These calculated values have been blurred a little, so none is exact.

Applied to Sn on In's site next to interstitial F in InGaZnO4 (P2/m, an ordered alloy) (remark: Sn_In–F_i(+1) is lower with its parts further apart; the host may rearrange around Sn_In–F_i(+1); Sn_In–F_i(0) is lower with its parts further apart; Sn_In–F_i can rearrange into a lower defect), approximate HSE06 gives the transition level ε(+1/0) measured from the VBM as 0.02 eV.
In the approximate PBE0 description of the oxygen–tungsten complex (Oᵢ–W_Hf) in Hf1 O4 Zr1 (Pc, #7, alloy in an ordered configuration), the acceptor ionization energy (0/−1) is about 3.7 eV.
Approximate HSE06 acceptor ionization energy (0/−1) for the vacancy–phosphorus complex (Va_Ga–P_N) in Ga1 N1 (remark: P_N–v_Ga(0) can rearrange into a lower defect; P_N–v_Ga can rearrange into a lower defect): 1.51 eV.
Checked the approximate HSE06 transition level ε(+1/0) measured from the VBM for the phosphorus–beryllium complex (P_C–Be_Si) in 4H-SiC and got about -0.3 eV.
Q: What is the approximate r2SCAN acceptor ionization energy (0/−1) for carbon incorporated on the sulfur sublattice (C_S) in tungstenite (WS₂) (P6₃/mmc, #194)? A: about 0.6 eV.
Note on the oxygen–chlorine complex (Oᵢ–Cl_O) in α-Al₂O₃ (R3̄c, #167): transition level ε(+1/−1) measured from the VBM with approximate PBE0 is 4.0 eV.
[approximate PBE0] The transition level ε(+5/+4) measured from the VBM for the nitrogen–fluorine complex (N_O–F_O) in bixbyite In₂O₃ (Ia3̄, #206) (remark: F_O–N_O(+5) may not be converged) is about 1.37 eV.
In the approximate PBE0 description of the nitrogen–lanthanum complex (N_O–La_Hf) in Hf1 O4 Zr1 (Pc, #7, alloy in an ordered configuration), the transition level ε(+2/0) measured from the VBM is about 2.28 eV.
Property: acceptor ionization energy (0/−1); system: the yttrium–magnesium complex (Y_Al–Mg_Al) in corundum (Al₂O₃); approximate PBE0 value: 0.8 eV.
The transition level ε(+1/−1) measured from the VBM obtained with approximate HSE06 for Al on Si's site next to interstitial O in diamond cubic Si (Fd-3m) is about 0.17 eV.
If approximate r2SCAN is used for the vacancy–tungsten complex (Va_O–W_Hf) in m-HfO₂ (remark: some electrons of W_Hf–v_O(-3) may be the host's own), the resulting transition level ε(−2/−3) measured from the VBM is 4.28 eV.
According to approximate r2SCAN, the transition level ε(+6/+4) measured from the VBM for the nitrogen–nitrogen complex (Nᵢ–Nᵢ) in monoclinic HfO₂ (remark: N_i–N_i(+6) may not be converged) equals -0.38 eV.
Evaluating the transition level ε(+2/+1) measured from the VBM for the hydrogen–calcium complex (Hᵢ–Ca_Al) in α-Al₂O₃ (R3̄c, #167) with approximate PBE0 gives about 0.56 eV.
Q: What is the approximate r2SCAN transition level ε(+1/0) measured from the VBM for the vacancy–carbon complex (Va_O–C_O) in alpha-quartz SiO₂ (P3₂21, #154) (remark: C_O–v_O(+1) has rearranged away from the named sites; C_O–v_O(0) has rearranged away from the named sites)? A: 2.5 eV.
If approximate r2SCAN is used for the sulfur–sulfur complex (S_As–S_As) in As1 Ga1 (remark: the host may rearrange around S_As–S_As(0)), the resulting transition level ε(+2/0) measured from the VBM is 0.7 eV.
